A machine-learned model estimated all of the following values to approximate the stated functional; they are not calculations or measurements. Some random noise has been added.

The ML-estimated HSE06 result for the defect-pair binding energy (all species neutral, positive for attraction) of monolayer MoTe2 with a single Cu atom replacing Te sitting right next to a single As atom replacing Mo is 1.2 eV.
Question: For the Pd_i defect sitting between the Nb film and the Ge(001) surface (remark: an idealized interface), what is the segregation energy (negative when the best interface site is more stable than a site inside the semiconductor) in ML-estimated r2SCAN? Answer: -1.90 eV.
System: a vacancy whose nearest neighbours include two Ga and one N in Ge (remark: all defects neutral); functional: ML-estimated HSE06; overall binding energy: 2.36 eV.
As for an empty Mo lattice site with the V_Se defect as its nearest neighbour in monolayer MoSe2, the complex binding energy (sum of the two neutral formation energies minus that of the neutral pair) with ML-estimated HSE06 comes out at 2.74 eV.
Method: ML-estimated HSE06; property: defect-defect binding energy; structure: the Al interstitial directly beside Al occupying one Ge site in SiGe, ordered as zinc blende (the real alloy is random) (remark: all defects neutral); value: 1.57 eV.
Density functional theory with ML-estimated r2SCAN+rVV10 puts the interfacial work of separation for the Ru(0001)/SrO(110) (rock salt structure) junction incorporating Si at a dose of 1.3e15 cm^-2 (remark: this method failed a lab check: a work of adhesion's change between two substrates) at 2.0 J/m².
For the interstitial-to-cluster binding energy for a complex of one vacancy and four Sn on adjoining lattice sites in germanium with the H interstitial attached (remark: all defects neutral), the ML-estimated HSE06 value is about 1.1 eV.
The ML-estimated r2SCAN data give the work of separation (relaxed, with the impurity staying on whichever surface gives the lower energy) for AgMg(110) bonded to N-ended ε-Fe2N-type Ta2N(11-21) with O impurities at 1.1e15 cm⁻² in between (remark: not checked against measurements) as about 1.5 J/m².
For the complex binding energy (sum of the two neutral formation energies minus that of the neutral pair) for diamond with Bi on the C sublattice sitting right next to W occupying one C site, the ML-estimated HSE06 value is 3.76 eV.
Question: For one Zr atom in an interstitial position immediately neighbouring the B-on-Si substitution in Si (remark: all defects neutral), what is the defect-defect binding energy in ML-estimated HSE06? Answer: 1.31 eV.
Method: ML-estimated HSE06; property: binding energy; structure: an interstitial Zr atom next to interstitial Fe in polar orthorhombic HfO2 (remark: all defects neutral); value: 0.4 eV.
Turning to Sc at a site normally held by Si and the Au-on-Ge substitution side by side in SiGe, ordered as zinc blende (the real alloy is random), the ML-estimated HSE06 binding energy (cost of moving the two defects far apart, all species neutral) amounts to about 1.6 eV.
ML-estimated r2SCAN puts the segregation energy (dopant energy at the best interface site minus that inside the semiconductor) for a single Fe interstitial at the interface between amorphous Sc0.9Hf0.1O1.55 and Si(001) (remark: an idealized interface; a learned potential made the glass) at 0.1 eV.
We report the ML-estimated r2SCAN interface segregation energy (referenced to the dopant inside the semiconductor, negative if the best interface site attracts it) for an interface between amorphous Ta0.6Si0.4O2.3 and Si(001) containing the Zr interstitial (remark: an idealized interface; a learned potential made the glass) as -2.15 eV.
